Surrogate-model predictions for materials that may not exist (not first-principles results).

With ML-r2SCAN, we obtain for Mg2Ti6HgTe15 [P1] a bulk modulus K of 25.8 GPa.
With ML-r2SCAN, we obtain for BaRu2Ge2(001) surface [No. 139] a surface energy γ of 0.80 J m-2.
Calculations on CsNaOs2O8 [No. 2] with ML-HSE06 yield an estimated energy band gap of 1.58 eV.
With ML-r²SCAN+rVV10 with HSE06 band edges, we obtain for antisite selenium on the cadmium sublattice in Cd4Se3S [No. 31] (Δμ at the growth limit of lowest defect ΔHf) (remark: further charges may be stable) a formation energy ΔEf with the Fermi level at the center of the bandgap of 1.59 eV.
With ML-r²SCAN+rVV10, we obtain for Ni2Sc3S6 [R3] a bulk modulus K of 82 GPa.
Calculations on monolayer MoS2 on VSe2 with ML-r²SCAN+rVV10 with HSE06 band edges (remark: this method failed a lab check) yield an n-type Schottky barrier of 0.99 eV.
Calculations on P6/mmm BaAg5(11-21) on Pa-3 FeS2(100) with ML-r²SCAN+rVV10 with HSE06 band edges (remark: this method failed a lab check) yield an n-type Schottky barrier of 0.41 eV.
With ML-r2SCAN, we obtain for Y2SnS4(1-10) surface [No. 2] (from the bulk band edges) an ionization potential (IP) of 5.00 eV.
Calculations on a bromine substitutional on oxygen in Sr2GaNbO6 [No. 87] (Δμ at the growth limit of lowest defect ΔHf) with ML-r²SCAN with HSE06 band edges (remark: further charges may be stable) yield a formation energy ΔEf with the Fermi level at the center of the bandgap of 2.29 eV.
With ML-r²SCAN+rVV10, we obtain for SrEr2Se4 [Pnma] a mh* of 0.70 m_0.
Calculations on the InAs1−xSbx (x = 0.0625)–AlAs1−xSbx (x = 0.875) heterointerface on In0.875Al0.125As(001) with ML-HSE06+SOC (remark: this method failed a lab check) yield a valence band discontinuity ΔEv (positive if higher in InAs0.9375Sb0.0625) of -0.07 eV.
With ML-r2SCAN, we obtain for MoCrAl2B2(010) surface [No. 38] an electron work function of 3.88 eV.
With ML-r²SCAN+rVV10, we obtain for Ni/Mg site exchange in NdMgNi4 [No. 216] (charge: 0) a formation energy of a pair of neighbouring anti-site defects of 1.17 eV.
Calculations on a-AlTiSiOx (Al:Ti:Si = 47:39:14) with ML-r2SCAN (remark: a learned potential made the glass) yield a formation energy of -3.04 eV/atom.
With ML-r²SCAN with hybrid band edges, we obtain for a-Nd2O3 on a GaAs substrate (remark: a learned potential made the glass; this method failed a lab check; 4f levels left out) a conduction band offset (Nd2O3 minus GaAs) of 1.67 eV.
Calculations on the Ba0.5Sr0.5Sn0.25Ge0.75O3–LaScO3 heterointerface on PbTiO3(001) with an ML model of a dielectric-dependent hybrid+SOC (remark: this method failed a lab check) yield a valence band discontinuity ΔEv (positive if higher in Ba0.5Sr0.5Sn0.25Ge0.75O3) of -0.16 eV.
Calculations on a-Ta0.9Hf0.1O2.45 on a Si substrate with ML-r²SCAN with hybrid band edges (remark: a learned potential made the glass; this method failed a lab check) yield a conduction band offset (Ta0.9Hf0.1O2.45 minus Si) of 0.67 eV.
Calculations on TmNiIr [Imma] with ML-r2SCAN yield a shear modulus G of 72 GPa.
Calculations on Sr15B4N14 [P4] with ML-HSE06 yield a high-frequency relative permittivity of 4.50.
With ML-r2SCAN, we obtain for CaTaFe2P2O12 [No. 15] a high-frequency relative permittivity of 4.80.
Calculations on Ca2Lu2Si2O9 [P21/c] with ML-HSE06 yield a high-frequency relative permittivity of 3.04.
With ML-r²SCAN+rVV10, we obtain for a Rh(111)/berlinite-type GaPO4(01−12) stack (remark: this method failed a lab check) a work of interfacial separation per unit area of 1.13 J m-2.
Calculations on amorphous Al69Si26B5 oxynitride with 36% N with ML-r²SCAN+rVV10 (remark: a learned potential made the glass) yield a formation energy of -2.38 eV/atom.
With ML-HSE06, we obtain for PdCO4 [No. 15] a high-frequency relative permittivity of 4.21.
Calculations on LiFeSnO4 [No. 26] with ML-HSE06 yield an estimated energy band gap of 3.47 eV.
With ML-r2SCAN, we obtain for Ta2Ni5Pd [P4/mmm] a resistivity ρ at 300 K of 20.2 micro-ohm cm.
Calculations on the YGa2/AlP(001) contact with ML-r²SCAN with HSE06 band edges (remark: this method failed a lab check) yield an n-type Schottky barrier of 0.37 eV.
With ML-r2SCAN, we obtain for Ge(PO4)F [No. 62] (temperature: 300) a κL (avg., isotopically pure, 300 K, r2SCAN-BTE) of 8.6 W/m-K.
Calculations on the I-43m Ca4Al6O13(100)/P4/nmm SrHCl(001) interface with ML-r²SCAN+rVV10 with HSE06 band edges yield a valence band discontinuity ΔEv (positive if higher in Ca4Al6O13) of -0.50 eV.
With ML-r²SCAN+rVV10, we obtain for PdGa2Se4 [No. 87] a mh* of 1.23 m_0.
With ML-r²SCAN+rVV10 with HSE06 band edges, we obtain for the Pmmn CrSBr(001)/Ibam Na3AgO2(112) interface a valence band discontinuity ΔEv (positive if higher in CrSBr) of -1.10 eV.
Calculations on the Immm CsO(011)/F-43m InP(111)B interface with ML-r²SCAN+rVV10 with HSE06 band edges yield a valence band discontinuity ΔEv (positive if higher in CsO) of -0.03 eV.